compound; symmetry; case; method; remark; result
NbZn3 on CdTe(001); -; -; ML-r2SCAN with HSE06 band edges; this method failed a lab check; n-SBH 0.44 eV
Zr₆Al₃C₂N₂; P6₂22, No. 180; -; ML-DFT (LDA); -; G 109 GPa
Zr₅Si₃/GaN(101̄0) interface; -; -; ML-DFT (r2SCAN); -; energy per unit interface area 0.70 J/m²
WO₃ in bilayer form; -; -; ML-r2SCAN+rVV10; this method failed a lab check; reversible work of separation per unit interface area 0.423 J/m²
NiSn(BO₃)₂; R3̄, No. 148; -; ML-r2SCAN+U, with HSE06's ε∞; -; static dielectric constant 8.1
Fm3̄m Co(111)/C2/c V₂Se₉(110) junction; -; -; ML-r2SCAN+rVV10; this method failed a lab check; work of separation (WoS) 1.98 J/m²
HfTi3C4; R-3m; -; ML-r2SCAN, quasi-harmonic to first order; -; mean linear thermal expansion coefficient at 300 K from r2SCAN 6.3 ppm/K
HfNI in bilayer form; -; -; ML-r2SCAN+rVV10; this method failed a lab check; reversible work of separation per unit interface area 0.277 J/m²
amorphous SiO2/HfO2 with an oxide layer of 50% B and 50% Th; -; -; ML-DFT (r2SCAN); "a learned potential made the glass; this method failed a lab check; the HfO2 is largely crystalline"; threshold voltage shift ΔVth -0.330 V
Rb₂CdMgBr₆; R3, No. 146; -; ML-r2SCAN+rVV10; -; effective mass of a hole (m*h) 2.43 m0
ML SnSe₂ on a NiSi₂(110) electrode; -; -; ML-r2SCAN+rVV10 with HSE06 band edges; this method failed a lab check; n-SBH 0.12 eV
Sr₃PbMg₂U₂O₁₂; P4₂/n, No. 86; -; ML-DFT (PBEsol); -; estimated VBM–CBM gap 1.51 eV
YSc2Ni9; R-3m; -; ML-DFT (r2SCAN); -; plasma energy 2.98 eV
LaMnNi₂; R3̄m, No. 166; -; ML-DFT (r2SCAN); -; G 32.4 GPa
Sb₆O₁₃(TeO₃)₂; P6₃/m, No. 176; Sb(Te) defect, growth conditions giving the lowest defect formation energy; ML-r2SCAN+rVV10 with HSE06 band edges; further charges may be stable; formation energy with the Fermi level at midgap 1.22 eV
ZrS₃ (zirconium trisulfide); Cmcm, No. 63; H(S) defect; ML-DD-RSH-CAM; further charges may be stable; donor level (+1/0) above Ev 1.57 eV
PtSn₂/BP(001) interface; -; -; ML-r2SCAN with HSE06 band edges; this method failed a lab check; n-SBH 1.22 eV
Ca₃(AsO₄)₂ (tricalcium arsenate); R3̄m, No. 166; (011̄2) surface; ML-DFT (r2SCAN); -; IP 6.79 eV
KHf₂S₄; P2₁/m, No. 11; (201) surface; ML-DFT (r2SCAN); -; specific surface energy 0.41 J/m²
Sc₂NH; R3̄m, No. 166; -; ML-DFT (PBEsol); -; bulk modulus K 128 GPa
PrCoSb; C2, No. 5; interchange of one Co atom and one Sb atom, charge: 0; ML-DFT (r2SCAN); -; E_f (close antisite pair) 2.55 eV
Sc(0001)/YF₃(111); -; -; ML-r2SCAN+rVV10; this method failed a lab check; interfacial cleavage energy 1.27 J/m²
F₃Ir; Pnma, No. 62; (010) surface; ML-DFT (r2SCAN); -; specific surface energy 0.98 J/m²
melt-quenched amorphous Al₂₂.₄Sr₁₁Si₇.₃O₅₉.₃; -; -; ML-DFT (r2SCAN); a learned potential made the glass; ΔE_form -3.17 eV per atom
SmNiC2; Amm2; -; ML-r2SCAN, quasi-harmonic to first order; -; mean linear thermal expansion coefficient at 300 K from r2SCAN 8.0 ppm/K
amorphous Zn61Ga27In12 oxide; -; -; ML-r2SCAN+rVV10; a learned potential made the glass; elastic modulus 96 GPa
Fe₂W₂MoO₁₂; Pbcn, No. 60; -; ML-DFT (r2SCAN); -; formation enthalpy -2.04 eV per atom
Ta₂CoZn₃; R3̄m, No. 166; (123̄2) surface; ML-DFT (r2SCAN); -; specific surface energy 2.31 J/m²
Li₆MgTe₄S; C2, No. 5; -; ML-r2SCAN and r2SCAN+rVV10; -; static dielectric constant 11.1
interface between MgSc and ZrO₂; -; -; ML-DFT (r2SCAN); "a learned potential made the glass; this method failed a lab check"; EWF 3.54 eV
Ca₂LaTaO₆; P1̄, No. 2; Va(O)× defect, O-rich conditions; ML-DFT (r2SCAN); -; defect formation enthalpy ΔHf 6.86 eV
La24Ti7BeSn40; P63/mcm; -; ML-DFT (r2SCAN); -; plasma energy 1.63 eV